{"formula": "VHgAgO4", "sg": "Pnma", "xc": "ML-r2SCAN", "remark": "without LO-TO splitting", "highest zone-center phonon [cm⁻¹]": 872}
{"formula": "Rh3Li4Ge3O12Br", "sg": "P-43n", "xc": "ML-r2SCAN", "remark": "without LO-TO splitting", "highest zone-center phonon [cm⁻¹]": 796}
{"formula": "C2H8N2O7V2Zn2", "sg": "P21", "xc": "ML-PBEsol+U", "remark": "without LO-TO splitting", "highest zone-center phonon [cm⁻¹]": 3594}
{"formula": "La(HSiO2)3", "sg": "Cc", "xc": "ML-r2SCAN", "remark": "without LO-TO splitting", "highest zone-center phonon [cm⁻¹]": 2332}
{"formula": "GaMgCaLiS4", "sg": "Pc", "xc": "ML-r2SCAN", "remark": "without LO-TO splitting", "highest zone-center phonon [cm⁻¹]": 400}
{"formula": "ScZr2LaO7", "sg": "P21/m", "xc": "ML-r2SCAN", "remark": "without LO-TO splitting", "highest zone-center phonon [cm⁻¹]": 753}
{"formula": "Sn7PtO16", "sg": "Cm", "xc": "ML-r2SCAN", "remark": "without LO-TO splitting", "highest zone-center phonon [cm⁻¹]": 757}
{"formula": "ReRbO4", "sg": "I41/a", "xc": "ML-HSE06", "remark": "without LO-TO splitting", "highest zone-center phonon [cm⁻¹]": 1012}
{"formula": "Nb4Cs8At3I5Br16", "sg": "Fmm2", "xc": "ML-r2SCAN+rVV10", "remark": "without LO-TO splitting", "highest zone-center phonon [cm⁻¹]": 257}
{"formula": "Ge6GaO8", "sg": "Fm-3m", "xc": "ML-r2SCAN", "remark": "without LO-TO splitting", "highest zone-center phonon [cm⁻¹]": 703}
{"formula": "Zn6Hf", "sg": "Fm-3m", "xc": "ML-r2SCAN", "remark": "without LO-TO splitting", "highest zone-center phonon [cm⁻¹]": 241}
{"formula": "Al4Pd4Ca3", "sg": "Immm", "xc": "ML-r2SCAN", "remark": "without LO-TO splitting", "highest zone-center phonon [cm⁻¹]": 320}
{"formula": "CdZnGe2As4", "sg": "I-4", "xc": "ML-r2SCANh", "remark": "without LO-TO splitting", "highest zone-center phonon [cm⁻¹]": 273}
{"formula": "Ti3YN5", "sg": "P-1", "xc": "ML-r2SCANh", "remark": "without LO-TO splitting", "highest zone-center phonon [cm⁻¹]": 808}
{"formula": "Zn3Te2O", "sg": "Cmc21", "xc": "ML-r2SCANh", "remark": "without LO-TO splitting", "highest zone-center phonon [cm⁻¹]": 449}
{"formula": "Al3Sc2La3O12", "sg": "Ia-3d", "xc": "ML-r2SCAN", "remark": "without LO-TO splitting", "highest zone-center phonon [cm⁻¹]": 795}
{"formula": "PdKLi2Br6", "sg": "P-1", "xc": "ML-r2SCAN+rVV10", "remark": "without LO-TO splitting", "highest zone-center phonon [cm⁻¹]": 304}
{"formula": "SrNb2GeAu2Se14", "sg": "P-4b2", "xc": "ML-r2SCAN+rVV10", "remark": "without LO-TO splitting", "highest zone-center phonon [cm⁻¹]": 318}
{"formula": "Na3Ni6Al(PO4)6", "sg": "R-3c", "xc": "ML-r2SCAN", "remark": "without LO-TO splitting", "highest zone-center phonon [cm⁻¹]": 1195}
{"formula": "ordered GaSb0.5P0.5", "sg": "P-4m2", "xc": "ML-HSEsol", "remark": "without LO-TO splitting", "highest zone-center phonon [cm⁻¹]": 334}
{"formula": "Ta3ICl7", "sg": "P3m1", "xc": "ML-r2SCAN+rVV10", "remark": "without LO-TO splitting", "highest zone-center phonon [cm⁻¹]": 365}
{"formula": "Zr4ScS8", "sg": "P63/mmc", "xc": "ML-r2SCAN", "remark": "without LO-TO splitting", "highest zone-center phonon [cm⁻¹]": 373}
{"formula": "Ca2CN2F2", "sg": "P-3m1", "xc": "ML-r2SCAN", "remark": "without LO-TO splitting", "highest zone-center phonon [cm⁻¹]": 2166}
{"formula": "GaNdGe2O7", "sg": "P21/c", "xc": "ML-r2SCAN", "remark": "without LO-TO splitting", "highest zone-center phonon [cm⁻¹]": 891}